Approximate values: calculated results with some random noise added.

[approximate r2SCAN] The transfer energy from bulk Si to bulk Ge for N in place of Ge or Si at the interface of Ge on Si(110) (1.59×10¹⁴ per cm²) (remark: another sort of site lies lower) is about 0.32 eV.
Here the association energy (Zn$_{Ga}^{×}$ + H$_{i}^{•}$ → (Zn$_{Ga}$–H$_{i}$)$^{•}$, > 0 is attractive) for Zn on Ga's site next to interstitial H in InGaZnO4 (P2/m, an ordered alloy) is given by approximate PBE0 as 0.37 eV.
In this work, the association energy (N$_{O}^{•}$ + Si$_{La}^{•}$ → (N$_{O}$–Si$_{La}$)$^{••}$, > 0 is attractive) for N on O's site next to Si on La's site in hexagonal La2O3 (P-3m1) (remark: the host may rearrange around N_O(+1)) at the approximate HSE06 level is 0.45 eV.
Within approximate r2SCAN, the charge-state transition level (-3/-1) referenced to the VBM for O in an interstitial position adjacent to an O-for-N substitution in beta-Si$_3$N$_4$ comes to about 5.3 eV.
If approximate r2SCAN is used for In hopping between interstitial positions in GaP (F$\bar{4}$3m, zinc-blende, +1 charge state), the resulting migration barrier for 3D diffusion is about 1.35 eV.
The charge-state transition level (+1/+2) referenced to the VBM for a vacancy of N next to interstitial H in BN (F-43m) (remark: the atom fills the vacancy; v_N–H_i can rearrange into a lower defect), according to approximate HSE06, is 3.5 eV.
The approximate r2SCAN solute–vacancy binding energy E$_b$ (E$_b$ > 0 for attraction) for V$_{Rh}$-mediated Co$_{Rh}$ diffusion in Rh (Fm$\bar{3}$m, fcc) is about -0.03 eV.
For an Y-for-Al substitution adjacent to a Si-for-Al substitution in alpha-Al$_2$O$_3$ (R$\bar{3}$c) (remark: Si_Al–Y_Al(-3) may not be converged; some electrons of Si_Al–Y_Al(-3) may be the host's own), the charge-state transition level (-3/-1) under the CBM at the approximate HSE06 level of theory is about 0.2 eV.
Next is V$_{Ir}$-mediated Ag$_{Ir}$ diffusion in Ir (Fm$\bar{3}$m, fcc), where approximate r2SCAN puts the solute–vacancy binding energy E$_b$ (E$_b$ > 0 for attraction) at about 0.25 eV.
For a N-for-O substitution in InGaZnO$_4$ (P2/m, ordered alloy structure), approximate HSE06 gives the metastable charge-state transition level (+2/+3) under the CBM as about 2.19 eV.
Property: metastable charge-state transition level (0/+1) under the CBM; system: Li on Zn's site next to a vacancy of Se in zinc-blende ZnSe (F-43m); approximate HSE06 value: about 0.71 eV.
